Estimates, from a fitted model

Columns: ML-estimated formation enthalpy [eV per atom]; ML-estimated atomic volume [Å³]; ML-estimated Debye temperature [K]; ML-estimated incompressibility [GPa]; ML-estimated Young's modulus [GPa]
barium phosphide Ba<sub>3</sub>P<sub>2</sub> | -1.18, 34.8, 193, 34.4, 42
N2MnB2 | -0.72, 8.92, 688, 146, 230
strontium antimonide SrSb | -1.07, 36.1, 213, 38.0, 51
Se<sub>3</sub>Ag<sub>5</sub> | -0.12, 21.0, 164, 62, 40
iron hydride FeH<sub>2</sub> | 0.00, 6.18, 640, 117, 180
calcium tantalum nitride CaTa<sub>2</sub>N<sub>4</sub> | -1.33, 11.69, 494, 221, 330
yttrium strontium oxide Y<sub>2</sub>Sr<sub>2</sub>O<sub>5</sub> | -3.55, 15.68, 433, 110, 150
Tc2Ag6Se3O19 | -0.80, 14.11, 195, 45.3, 29
cadmium bromide CdBr | -0.80, 29.2, 138, 21.2, 24
Nb3O8 | -2.79, 14.04, 424, 120, 140
cesium strontium magnesium hydride CsSr<sub>2</sub>MgH<sub>7</sub> | -0.49, 15.72, 324, 29.9, 55
GaTi | -0.48, 15.97, 452, 116, 190
Pr-Zn compound PrZn<sub>2</sub> | -0.39, 21.9, 225, 53, 61
P<sub>2</sub>H<sub>4</sub>O<sub>3</sub> | -1.07, 11.97, 273, 11.2, 18
Co-Bi compound CoBi<sub>2</sub> | 0.08, 22.6, 199, 78, 90
CePt2 | -1.05, 19.33, 223, 159, 170
cadmium nickel tungsten oxide Cd<sub>2</sub>NiWO<sub>6</sub> | -1.70, 11.60, 371, 160, 160
Cr-Mo compound Cr<sub>2</sub>Mo | 0.04, 13.10, 530, 210, 290
Sc-In compound Sc<sub>5</sub>In<sub>3</sub> (Pnma) | -0.52, 23.5, 287, 72, 100
potassium zirconium iodide K<sub>2</sub>ZrI<sub>6</sub> | -1.37, 41.4, 116, 11.7, 15
scandium iodide ScI<sub>3</sub> | -1.40, 38.3, 134, 13.9, 24
V-Al compound VAl | -0.26, 14.58, 537, 134, 180
Al2FePd (Pm-3m) | -0.55, 13.29, 456, 154, 200
Sr-Fe compound SrFe<sub>13</sub> | 0.06, 13.56, 389, 120, 160
potassium tin fluoride K<sub>2</sub>SnF<sub>4</sub> | -2.73, 18.59, 232, 22.3, 30
Fe0.92V0.08S1.33 | -0.61, 16.70, 326, 59, 72
Rb<sub>3</sub>I<sub>4</sub>Br | -1.43, 46.1, 105, 10.2, 12
Li<sub>2</sub>C<sub>1.9</sub>Si<sub>0.1</sub> | -0.12, 11.84, 551, 39.4, 61
Tm-Mo compound TmMo<sub>13</sub> | 0.00, 16.13, 402, 241, 270
calcium nickel chloride CaNi<sub>3</sub>Cl<sub>8</sub> | -1.42, 21.9, 229, 24.5, 34
strontium holmium antimonide Sr<sub>9</sub>Ho<sub>2</sub>Sb<sub>8</sub> | -1.18, 34.1, 214, 38.6, 58
zirconium oxide Zr<sub>3</sub>O<sub>5</sub> | -3.52, 12.34, 534, 173, 210